Estimates from a network trained on simulations for known or invented materials

Compound; Functional; Remark; n-type Schottky barrier [eV]
Zn(0001)/Sb2Te3 monolayer junction; ML-r²SCAN+rVV10 with HSE06 band edges; this method failed a lab check; -0.2
monolayer BiOCl on Pt(110); ML-r²SCAN+rVV10 with HSE06 band edges; this method failed a lab check; 0.0
TiS2/MoTe2 monolayer junction; ML-r²SCAN+rVV10 with HSE06 band edges; this method failed a lab check; 1.4
W(100)/WSi2N4 monolayer junction; ML-r²SCAN+rVV10 with HSE06 band edges; this method failed a lab check; 0.3
Pd(100)/MoSe2 monolayer junction; ML-r²SCAN+rVV10 with HSE06 band edges; this method failed a lab check; 1.0
monolayer PtTe2 on W(110); ML-r²SCAN+rVV10 with HSE06 band edges; this method failed a lab check; 1.1
NiTe2/SnO monolayer junction; ML-r²SCAN+rVV10 with HSE06 band edges; this method failed a lab check; 2.1
Sn(100)/MoSi2N4 monolayer junction; ML-r²SCAN+rVV10 with HSE06 band edges; this method failed a lab check; 0.4
Mo(111)/WSSe monolayer (Se side down) junction; ML-r²SCAN+rVV10 with HSE06 band edges; this method failed a lab check; 0.8
monolayer BiOBr on Pd(100); ML-r²SCAN+rVV10 with HSE06 band edges; this method failed a lab check; -0.2
VSe2/SnSe2 monolayer junction; ML-r²SCAN+rVV10 with HSE06 band edges; this method failed a lab check; 0.3
Ti(0001)/SnO monolayer junction; ML-r²SCAN+rVV10 with HSE06 band edges; this method failed a lab check; 1.6
ZrTe2/BiOBr monolayer junction; ML-r²SCAN+rVV10 with HSE06 band edges; this method failed a lab check; 0.1
Ti2CCl2/WS2 monolayer junction; ML-r²SCAN+rVV10 with HSE06 band edges; this method failed a lab check; 0.9
Cu(110)/HfS2 monolayer junction; ML-r²SCAN+rVV10 with HSE06 band edges; this method failed a lab check; 0.3
Os(0001)/TiS3 monolayer junction; ML-r²SCAN+rVV10 with HSE06 band edges; this method failed a lab check; 0.1